## SrInSi4N7 (P63mc), at 300 kelvin
ML-r2SCAN results
phonon thermal conductivity of the isotopically pure crystal: 10.2 W m⁻¹ K⁻¹

## C in Pd at 650 K
ML-r2SCAN results
intergranular segregation free energy: -0.24 eV

## Mo2Ta2O11 (R-3m)
ML-r2SCAN+U results
predicted bandgap energy: 3.04 eV

## C6H18B10Si2(0 0 1) surface (P-1)
ML-r2SCAN+rVV10 results
surface energy per unit area: 0.09 J/m2